# Predictions of a model fitted to DFT for real and hypothetical materials

Q: What does ML-r²SCAN give for trigonal Al₃FeTi in P3m1?
A: The root-mean-square Fermi velocity is 2.53 ×10⁵ m/s.

Task: estimate the ML-r²SCAN result for Ca3Ga4Si2 in C2/m.
Answer: root-mean-square Fermi velocity 5.71 ×10⁵ m/s

Task: estimate the ML-r²SCAN result for hexagonal In₃IrMg₃P₂ in P-62m.
Answer: root-mean-square Fermi velocity 6.87 ×10⁵ m/s

Task: estimate the ML-r²SCAN result for Ti4AuRh2 in R-3m.
Answer: root-mean-square Fermi velocity 2.77 ×10⁵ m/s

Task: estimate the ML-r²SCAN result for hexagonal Co₁₂Sc₂As₇ in P-6.
Answer: root-mean-square Fermi velocity 1.68 ×10⁵ m/s

Task: estimate the ML-r²SCAN result for rhombohedral Pt₈CuCa₂Sr in R-3m.
Answer: root-mean-square Fermi velocity 4.02 ×10⁵ m/s

Q: What does ML-r²SCAN give for orthorhombic LaSiGeIr₃ in Cmmm?
A: The root-mean-square Fermi velocity is 6.12 ×10⁵ m/s.

Q: What does ML-r²SCAN give for orthorhombic Au₃GaMg in Pnma?
A: The root-mean-square Fermi velocity is 9.0 ×10⁵ m/s.